Surrogate-model predictions

| Compound | Functional | Remark | Work of separation [J/m2] |
|---|---|---|---|
| C2/c Cu6Sn5 (100) on top of F-43m TiCoSb (110) | ML-r²SCAN+rVV10 | this method failed a lab check: work of separation | 2.22 |